Estimated by a model fitted to DFT

ML-estimated r²SCAN+rVV10 run on ScSi(111)/NbC(100) interface finished: work of separation = 2.06 J/m²
ML-estimated r²SCAN+rVV10 run on Fd-3m Pd13Te3(111) on Fm-3m Mg2Ge(111) (remark: this method failed a lab check: work of separation) finished: work of separation = 2.8 J/m²
ML-estimated r²SCAN+rVV10 run on Au(111)/CaPtO3(110) interface (remark: this method failed a lab check: work of separation) finished: work of separation = 1.73 J/m²
ML-estimated r²SCAN+rVV10 run on BeS(111)B/ZrMo2O8(20-1) interface finished: work of separation = 1.16 J/m²
ML-estimated r²SCAN+rVV10 run on Be(0001)/CaZrO3(001) (remark: this method failed a lab check: a work of adhesion's change between two substrates) finished: work of separation = 1.24 J/m²
ML-estimated r²SCAN+rVV10 run on R-3c Ni3C(01-12) on P42/nmc Nb4O5(100) finished: work of separation = 3.74 J/m²
ML-estimated r²SCAN+rVV10 run on Y3Ge5(010)/Hf3Si2(100) interface finished: work of separation = 2.57 J/m²
ML-estimated r²SCAN+rVV10 run on P63/mmc LiNbO2(0001) on R-3 CaPdF6(11-20) finished: work of separation = 2.75 J/m²
ML-estimated r²SCAN+rVV10 run on NbB2(0001)/MoGe2(001) interface finished: work of separation = 4.45 J/m²
ML-estimated r²SCAN+rVV10 run on Ba2ZnO3(001)/NdN(100) interface finished: work of separation = 1.04 J/m²
ML-estimated r²SCAN+rVV10 run on Pt2Si(112)/V3Sb(110) interface finished: work of separation = 4.85 J/m²
ML-estimated r²SCAN+rVV10 run on Hf3Si2(110)/Pt2Si(101) interface finished: work of separation = 4.24 J/m²
ML-estimated r²SCAN+rVV10 run on TaAs(001)/Pd4Se(001) interface finished: work of separation = 4.85 J/m²
ML-estimated r²SCAN+rVV10 run on CaS(100)/MnF2(100) interface finished: work of separation = 0.62 J/m²
ML-estimated r²SCAN+rVV10 run on PbS(100)/MgGeAs2(110) interface finished: work of separation = 0.66 J/m²
ML-estimated r²SCAN+rVV10 run on Fe2B(001)/BeSe(100) interface (remark: this method failed a lab check: work of separation) finished: work of separation = 1.89 J/m²